Approximate values: calculated results with some random noise added.

Using approximate r2SCAN meta-GGA, we find that the free energy of segregation to grain boundaries for vanadium solute in Ti at 600 K is about -0.3 eV.
What does approximate r2SCAN meta-GGA give for the conduction band offset (Ge less Si) of the Ge/Si(110) heterojunction? about 0.04 eV.
The approximate HSE06+SOC electron barrier from the first layer into the second for the Al$_{0.1875}$Ga$_{0.8125}$As/Ge heterojunction, coherently strained to (110)-oriented Ge (remark: this method failed a lab check: barrier for electrons) is about -0.1 eV.
This section concerns the In$_{0.5625}$Ga$_{0.4375}$As$_{0.75}$P$_{0.25}$/InP heterojunction, coherently strained to (110)-oriented InP, whose electron barrier from the first layer into the second in approximate HSE06+SOC is about 0.40 eV.
Result for Ge on Y's site next to Si on Y's site in cubic Y2O3 (Ia-3) (remark: the host may rearrange around Ge_Y–Si_Y(+4)), approximate HSE06 hybrid DFT level, transition level above valence band (+4/+3): -0.02 eV.
The value we adopt for the approximate PBE0 binding energy (positive if they attract) (As_Si(+1) + Mg_Si(-2) → As_Si–Mg_Si(-1)) of a pair made of an As dopant on a Si site and a Mg dopant on a Si site (As$_{Si}$–Mg$_{Si}$) in quartz (O$_{2}$Si) (P3$_{2}$21, #154) is 2.46 eV.
Applied to a Σ13(510) grain boundary in molybdenum with one sulfur atom occupying interstice 1 and another replacing the host atom at the compressed site, approximate r2SCAN (Ansatz, relaxing) gives the segregation energy per defect as -2.15 eV.
The approximate HSE06 hybrid DFT functional places the transition level below conduction band (+3/+2) for a pair made of a Ca dopant on a Hf site and a W dopant on a Hf site (Ca$_{Hf}$–W$_{Hf}$) in m-HfO$_{2}$ (remark: the host may rearrange around Ca_Hf–W_Hf(+3); the host may rearrange around Ca_Hf–W_Hf(+2)) at about 5.41 eV.
